1. Co4Mn3Ge (space group No. 139): ML-r2SCAN resistivity times mean free path 17.7 ×10⁻¹⁶ Ω m²
2. Ag5Au2 (space group C2/c): ML-r2SCAN plasmonic quality −ε1/ε2 at 633 nm 5.45
3. Mg5Au2Ga (space group Pbam): ML-r2SCAN interband ε2 (2 eV) 18.3
4. LiRb2PO4 (space group No. 36): ML-r2SCAN electron mass (along c) 0.48 m_e
5. NiRh4Y3 (space group No. 123): ML-r2SCAN absorption of a small sphere in water (700 to 1350 nm) 4.89 μm²/μm³
6. Pd8Ga2AlBa2 (space group No. 2): ML-r2SCAN lowest plasmon 10.1 eV
7. C18H12Cl2N2O4 (space group No. 143): ML-r2SCAN+rVV10 shifted to the HSE06 gap birefringence at 589 nm 0.46
8. PbSeO3 (space group No. 76): ML-r2SCAN electron mass (in the ab plane) 0.88 m_e